Values estimated by a neural network for possibly hypothetical materials

ML-r2SCAN with HSE06 band edges run on AuCu₃ on top of Ge(110) (remark: this method failed a lab check) finished: electron barrier height = 0.59 eV
ML-r2SCAN run on PdSn on top of ZnS(110) finished: interfacial energy = 1.12 J/m2
an ML model of the study of a defect (r2SCAN, against HSE06's band edges) run on cubic ordered MgSe₀.₈₇₅S₀.₁₂₅ (No. 216), carbon interstitial defect (Cᵢ) (remark: further charges may be stable) finished: defect formation enthalpy at mid-gap EF under the growth conditions most favourable to the defect = 5.02 eV
ML-r2SCAN run on rhombohedral NaLiSiB₃ (No. 166), T = 300 K finished: lattice thermal conductivity without isotope scattering = 9.3 W/(m·K)
ML-r2SCAN+U run on monoclinic RbGaV₂O₇(100) surface (No. 13), from the bulk band edges finished: IP = 5.81 eV
ML-r2SCAN+rVV10 run on TiAl(101)/MoB(112) (α-MoB type) stack (remark: this method failed a lab check) finished: work of separation = 4.13 J/m2
ML-r2SCAN+rVV10 run on orthorhombic La₄Y₆Zr₆Ni₃Te₅ (No. 44) finished: compression modulus = 72 GPa
ML-HSE06 with spin–orbit coupling run on In₀.₁₂₅Al₀.₂₅Ga₀.₆₂₅N/GaN heterojunction on GaN(0001) (remark: this method failed a lab check) finished: valence band offset of the first layer with respect to the second layer = -0.01 eV